AgHg$_{2}$Cl$_{5}$ in No. 11
functional: ML-DD-RSH-CAM with spin-orbit coupling
estimated band gap: 4.11 eV

Sr$_{2}$Lu$_{2}$O$_{5}$ in No. 13
functional: ML-hybrid DFT (HSE06)
estimated band gap: 4.68 eV

C3H5KN2O5 in Pnnm
functional: ML-hybrid DFT (HSE06)
estimated band gap: 4.91 eV

NiSn(BO3)2 in C2221
functional: ML-hybrid DFT (HSE06)
estimated band gap: 4.69 eV